Machine-learning estimates, not calculations

## Fe2P-type Pd$_{2}$Si(0001) grown on hexagonal WSe$_{2}$(0001)
surrogate r2SCAN+rVV10 results
remark: this method failed a lab check: work of separation
interface separation energy: 0.91 J/m^2

## B2 NdCd(100) grown on cubic CaO(100)
surrogate r2SCAN+rVV10 results
remark: this method failed a lab check: work of separation
interface separation energy: 0.9 J/m^2

## Fm-3m Ag(100) on P4/nmm BiOI(001)
surrogate r2SCAN+rVV10 results
remark: this method failed a lab check: work of separation
interface separation energy: 0.51 J/m^2

## orthorhombic NiSi(001) grown on rhombohedral Sr$_{2}$NI(10$\bar{1}$1)
surrogate r2SCAN+rVV10 results
remark: this method failed a lab check: work of separation
interface separation energy: 1.57 J/m^2

## orthorhombic BaMgF$_{4}$(010) grown on tetragonal InGaP$_{2}$(112) [zincblende (110)]
surrogate r2SCAN+rVV10 results
interface separation energy: 0.62 J/m^2

## face-centered cubic Au(111) grown on tetragonal Pt$_{3}$Ge(112)
surrogate r2SCAN+rVV10 results
interface separation energy: 2.3 J/m^2

## cubic PdCu$_{3}$(111) grown on cubic antiperovskite Na$_{3}$OCl(110)
surrogate r2SCAN+rVV10 results
remark: this method failed a lab check: work of separation
interface separation energy: 0.72 J/m^2

## film of Pb(001) on MoB$_{2}$(01$\bar{1}$2)
surrogate r2SCAN+rVV10 results
remark: this method has passed no lab check, and failed one on pairs that react
work of interfacial separation per unit area: 1.9 J/m^2

## cubic Laves phase LuIr$_{2}$(100) grown on pyrochlore La$_{2}$Sn$_{2}$O$_{7}$(100)
surrogate r2SCAN+rVV10 results
remark: this method failed a lab check: work of separation
interface separation energy: 4.17 J/m^2

## cubic ZnGa$_{2}$O$_{4}$(110) grown on cubic LiBr(100)
surrogate r2SCAN+rVV10 results
interface separation energy: 0.82 J/m^2

## delafossite PtCoO$_{2}$(01$\bar{1}$2) grown on γ-Ni(100)
surrogate r2SCAN+rVV10 results
interface separation energy: 3.22 J/m^2

## A15 W(111) grown on trigonal MgI$_{2}$(0001)
surrogate r2SCAN+rVV10 results
remark: this method failed a lab check: work of separation
interface separation energy: 0.84 J/m^2

## P63/mmc Tl(10-11) on P-6m2 MoP(10-11)
surrogate r2SCAN+rVV10 results
interface separation energy: 1.81 J/m^2

## Fm-3m NbC(100) on P63/mmc Tb(0001)
surrogate r2SCAN+rVV10 results
interface separation energy: 2.86 J/m^2

## trigonal NiTe$_{2}$(0001) grown on cubic Ir(111)
surrogate r2SCAN+rVV10 results
interface separation energy: 2.16 J/m^2

## I4/mcm Mo2B(001) on F-43m GaAs(100)
surrogate r2SCAN+rVV10 results
remark: this method failed a lab check: work of separation
interface separation energy: 3.6 J/m^2